| compound | space group | functional | plasma frequency [eV] |
|---|---|---|---|
| CoPd2Pt2Sn2Ta | P21/c, No. 14 | ML-r²SCAN | 2.76 |
| IrSiZr | F-43m, No. 216 | ML-r²SCAN | 4.49 |
| VCuZnAl | P4mm | ML-r²SCAN | 3.67 |
| Au5Ba5Y6 | R-3m, No. 166 | ML-r²SCAN | 1.80 |
| Ag17Al11Ga | Cm, No. 8 | ML-r²SCAN | 5.03 |
| ordered W0.1Mo0.9 | P4/mmm, No. 123 | ML-r²SCAN | 7.59 |
| Bi2In2Rh | I41/amd, No. 141 | ML-r2SCAN+rVV10 | 3.56 |
| Mg6RhPd2 | P-31m | ML-r²SCAN | 5.22 |